Neural-network predictions (not calculations).

When Hf₆NiAlSb (I4cm) is calculated with ML-r²SCAN, the least unscreened plasma energy over polarisations is 1.8 eV.
We ran ML-r²SCAN on Sr₂Ir₂Pt (C2/c) and found that its least unscreened plasma energy over polarisations is 1.1 eV.
When LaNi₂Zn₉ (I4₁/amd) is calculated with ML-r²SCAN, the least unscreened plasma energy over polarisations is 2.8 eV.
We ran ML-r²SCAN on ScMgCr (P6₃/mmc) and found that its least unscreened plasma energy over polarisations is 2.3 eV.
We ran ML-r²SCAN on MgRhZn (P-3m1) and found that its least unscreened plasma energy over polarisations is 4.7 eV.
When Ba₂₄Mg₅AlAu₁₃ (Immm) is calculated with ML-r²SCAN, the least unscreened plasma energy over polarisations is 1.4 eV.
We ran ML-r²SCAN on Al₃Zr₂NbN₆ (C2/m) and found that its least unscreened plasma energy over polarisations is 2.2 eV.
When Ta3GeC (Cmcm) is calculated with ML-r²SCAN, the least unscreened plasma energy over polarisations is 3.3 eV.
We ran ML-r²SCAN on LaMg₂In₁₀ (Fmmm) and found that its least unscreened plasma energy over polarisations is 4.9 eV.
When Y₂Rh₃Co₃B₄ (P2/m) is calculated with ML-r²SCAN, the least unscreened plasma energy over polarisations is 2.6 eV.
When KRa₄F₁₀ (Pmma) is calculated with ML-r²SCAN, the least unscreened plasma energy over polarisations is 0.1 eV.
When NiSn2Al3 (C2/m) is calculated with ML-r²SCAN, the least unscreened plasma energy over polarisations is 3.7 eV.
When MnFe4In3 (P4/mmm) is calculated with ML-r²SCAN, the least unscreened plasma energy over polarisations is 3.2 eV.
When La₂MgSc₅Ni₃Pd₄ (P-42m) is calculated with ML-r²SCAN, the least unscreened plasma energy over polarisations is 2.6 eV.
When Ti₂PdSi (P4/mmm) is calculated with ML-r²SCAN, the least unscreened plasma energy over polarisations is 3.6 eV.
When Ni2GeAs (Pmc21) is calculated with ML-r²SCAN, the least unscreened plasma energy over polarisations is 4.6 eV.
When V3Te (I-42m) is calculated with ML-r²SCAN, the least unscreened plasma energy over polarisations is 1.8 eV.
We ran ML-r²SCAN on Zr₃Mn₂Fe (P4/mmm) and found that its least unscreened plasma energy over polarisations is 3.9 eV.
When Y4InZn2Ga (Pnma) is calculated with ML-r²SCAN, the least unscreened plasma energy over polarisations is 2.0 eV.
We ran ML-r²SCAN on Ba₂Cu₃Pt₂ (C2/m) and found that its least unscreened plasma energy over polarisations is 2.5 eV.
We ran ML-r²SCAN on MgPt6Ga (P4/mmm) and found that its least unscreened plasma energy over polarisations is 5.2 eV.
We ran ML-r²SCAN on Zn₃CdCo₂Te₉Se₃ (P-62m) and found that its least unscreened plasma energy over polarisations is 0.9 eV.
When Sr₂Pd₃Sn₂ (C2/m) is calculated with ML-r²SCAN, the least unscreened plasma energy over polarisations is 1.6 eV.
We ran ML-r²SCAN on Ba2AgZr3In4 (P-4m2) and found that its least unscreened plasma energy over polarisations is 1.2 eV.